Crystal  Space group  Method  Result
Ru6H12Cl4N2O2Pt  P-1  ML-r2SCAN+rVV10  mh* 7.0 m_0
intermetallic YLu3Al2Pd2(131) slab  Ama2  ML-r²SCAN  WF 3.62 eV